Properties predicted by machine learning:

[ML-r2SCAN] Pt2PbSn3 (Pn-3m): total solar absorptance of an opaque surface = 34.9 %
[ML-r2SCAN] CuFS (Pnma, #62), neutral Cu vacancy: vacancy-induced change in total magnetic moment = 0.009 μ_B
[ML-r2SCAN] Ag3MoNO4F4 (Cm, #8): Debye temperature = 174 K
[ML-HSE06] AgZnBiSe3 (P21/c, #14): predicted minimum direct band gap with spin-orbit coupling = 1.15 eV
[ML-r2SCAN+U shifted to the HSE06 gap] Ba8LaCr7F40 (P1, #1): Abbe value = 76
[ML-r2SCAN] BaSrMo2O8 (I-4m2): maximum phonon gap width Δω_max = 406 1/cm
[ML-r2SCAN] V6PtAu (Pm-3): optical absorption per unit volume of a small spherical particle in water between 700 and 1350 nm = 2.99 μm²/μm³
[ML-r2SCAN+rVV10] Sn4NTe3 (P4/mmm, #123): real dielectric function ε1(633 nm) = -6.5